# Surrogate-model predictions for possibly hypothetical materials (not calculations)

CeHfZr$_2$Se$_8$ (cerium hafnium zirconium selenide) (#74), (001) slab by ML-r2SCAN+rVV10 → E$_{surf}$ 0.34 J/m2
Ga$_3$V on top of a-HfO$_2$ by ML-r²SCAN (remark: a learned potential made the glass) → unrelaxed work of adhesion 0.89 J/m2
LaOF (001) with a Ti$_2$O (0001) overlayer by ML-r2SCAN+rVV10 (remark: this method failed a lab check) → work per unit area to separate the interface into two free surfaces 1.84 J/m2
Ca3VI6 (P21/c), neutral Ca vacancy, Ca-rich by ML-r2SCAN+U → formation enthalpy 3.08 eV
non-crystalline germanium-silicon-antimony-sulfur (7 at.% Ge, 6 at.% Si, 6 at.% Sb and 81 at.% S) by ML-HSE06 (remark: a learned potential made the glass) → estimated bandgap energy with band tails omitted 2.89 eV
Tm$_2$NiSi (thulium nickel silicide) (#38) by ML-r²SCAN → direction-averaged coefficient of linear thermal expansion (CLTE) at room temperature 10.8 ppm/°C
VCu$_3$SeS$_3$ (#36) by ML-r²SCAN → isotope-pure κ$_{ph}$ at room temperature, averaged over directions (BTE, r2SCAN) 8.4 W/(m K)
ruthenium (Ru) (#194), dilute Pd solute by ML-r²SCAN → solution enthalpy referenced to the pure solute element 0.72 eV
Sr2BiSbO6 (C2/m), Sr and Sb on each other's sites, charge: 0 by ML-r²SCAN → close anti-site pair energy 3.12 eV
6H SiC (10$\bar{1}$0) with an YGe (010) overlayer by ML-r2SCAN+rVV10 (remark: this method failed a lab check) → work per unit area to separate the interface into two free surfaces 2.99 J/m2
CaZn$_2$As$_2$ (0001) with a monoclinic Al$_2$O$_3$ (100) overlayer, coincidence cell 2 by ML-r2SCAN+rVV10 (remark: this method failed a lab check) → work per unit area to separate the interface into two free surfaces 0.47 J/m2
Fm-3m SrO(100) on F-43m CdS(111)A, fit 2 by ML-r2SCAN+rVV10 with HSE06 band edges → valence band discontinuity ΔE$_v$ (positive if higher in the film) -0.62 eV
I-42d CdGeAs2(100) on Fd-3m Si(111), fit 3 by ML-r2SCAN+rVV10 (remark: this method failed a lab check) → work per unit area to separate the interface into two free surfaces 1.92 J/m2
CaZnSe$_2$ (calcium zinc selenide) (#115), Se-site F (F$_{Se}$) by ML-r2SCAN+rVV10 with HSE06 band edges (remark: further charges may be stable) → (+1/0) CTL above the VBM 2.27 eV
LaNi2P2S (Immm), (001) surface by ML-GGA-PBEsol → E$_{surf}$ 0.72 J/m2
Mg$_2$Ge$_2$As$_3$P (#5) by ML-r²SCAN → isotope-pure κ$_{ph}$ at room temperature, averaged over directions (BTE, r2SCAN) 14.7 W/(m K)
amorphous As43B36Zr21 oxynitride with 68% N by ML-r2SCAN+rVV10 (remark: a learned potential made the glass) → mass per unit volume 4.26 g cm⁻³
CdAg$_2$GeTe$_3$Se (#8), Cd-site Li (Li$_{Cd}$), in the growth that favours it most by ML-r2SCAN+rVV10 with HSE06 band edges (remark: further charges may be stable) → defect formation energy with E$_F$ halfway between the VBM and CBM 0.22 eV
monoclinic perovskite bismuth scandate, O-site C (C$_{O}$) by ML-r2SCAN with HSE06 band edges (remark: further charges may be stable) → (+1/0) CTL above the VBM 2.47 eV
MoLiSbO$_6$ (#46) by ML-r²SCAN → m$_e$* 2.19 m₀
barium orthostannate (Ba$_2$SnO$_4$) (#62), neutral O-site vacancy (V$_{O}$), O-rich by ML-r²SCAN → formation enthalpy 3.25 eV
junction between Mg$_{0.125}$Zn$_{0.875}$O and Mg$_{0.0625}$Cd$_{0.125}$Zn$_{0.8125}$O, strained to GaN (0001) by ML-HSE06 + SOC (remark: this method failed a lab check) → valence band discontinuity ΔE$_v$ (positive if higher in the first layer) -0.09 eV
Cu (001)/YTaO$_4$ (010) by ML-r2SCAN+rVV10 (remark: this method failed a lab check) → reversible work per unit area to separate the interface into two free surfaces 0.72 J/m2
junction between In$_{0.3125}$Ga$_{0.6875}$N and Al$_{0.75}$Ga$_{0.25}$N, strained to GaN (10$\bar{1}$0) by ML-HSE06 + SOC (remark: this method failed a lab check) → valence band discontinuity ΔE$_v$ (positive if higher in the first layer) 0.73 eV
junction between β-In$_{0.5}$Ga$_{1.5}$O$_3$ and β-AlGaO$_3$, strained to β-AlIn$_{0.25}$Ga$_{0.75}$O$_3$ (010) by an ML model of a dielectric-dependent hybrid + SOC (remark: this method failed a lab check) → valence band discontinuity ΔE$_v$ (positive if higher in the first layer) 0.07 eV
AlN (10$\bar{1}$0)/NaRhO$_2$ (0001) heterojunction by ML-r2SCAN+rVV10 with HSE06 band edges → valence band discontinuity ΔE$_v$ (positive if higher in the film) -2.97 eV
non-crystalline Ge$_{25.37}$Mg$_{11.19}$Sr$_{0.75}$O$_{62.69}$ by ML-r2SCAN+rVV10 (remark: a learned potential made the glass) → mass per unit volume 4.08 g cm⁻³
ZrCo$_2$Pt intermetallic (#123), (113) slab by ML-r²SCAN → E$_{surf}$ 2.20 J/m2
TaMo$_2$C$_2$ (tantalum molybdenum carbide) (#63) by ML-r²SCAN → estimated band gap 0.00 eV
glassy Si0.36Mg0.34Sc0.24Y0.06OxNy (N/(N+O) = 0.4) by ML-r²SCAN (remark: a learned potential made the glass) → formation energy per atom -2.37 eV atom⁻¹
junction between InP and In$_{0.625}$Al$_{0.1875}$Ga$_{0.1875}$As, strained to GaAs (001) by ML-HSE06 + SOC (remark: this method failed a lab check) → valence band discontinuity ΔE$_v$ (positive if higher in the first layer) -0.41 eV
MnAg$_3$Ir$_2$Pd$_2$ intermetallic (#206) by ML-r²SCAN → estimated band gap 0.00 eV